Machine-learning estimates, not calculations

| compound | theory | remark | ideal work of separation [J m⁻²] |
|---|---|---|---|
| Fm-3m Pt(100) on R3m Ga3PO7(11-20) | ML-r²SCAN+rVV10 | this method failed a lab check: work of separation | 2.02 |
| Cs2PtC2(11-20)/cubic BN(100) junction | ML-r²SCAN+rVV10 | - | 1.28 |
| NdSe(100)/NbTe4(100) junction | ML-r²SCAN+rVV10 | - | 1.06 |
| P63/mmc Ti3AlC2(0001) on Fm-3m Pt(111) | ML-r²SCAN+rVV10 | - | 6.04 |
| Fd-3m ZnCr2O4(100) on P4mm BaTiO3(100) | ML-r²SCAN+rVV10 | - | 2.05 |
| Fm-3m Pt(100) on Fd-3m SrPd2(111) | ML-r²SCAN+rVV10 | - | 3.04 |
| Ni3P(100)/V2AlC(10-10) junction | ML-r²SCAN+rVV10 | - | 2.58 |
| Fm-3m TbTe(100) on Pmmn Cu3Sn(021) | ML-r²SCAN+rVV10 | - | 1.22 |
| HfB2(10-11)/Hf2N2S(0001) junction | ML-r²SCAN+rVV10 | this method failed a lab check: work of separation | 2.04 |
| Xe(111)/BaCu2O2(100) junction | ML-r²SCAN+rVV10 | - | 0.2 |
| tetragonal YSi2(103)/ZrGe2(010) junction | ML-r²SCAN+rVV10 | - | 2.44 |
| Pnma BaCu2Se2(101) on R-3m GeSb2Te4(0001) | ML-r²SCAN+rVV10 | - | 0.39 |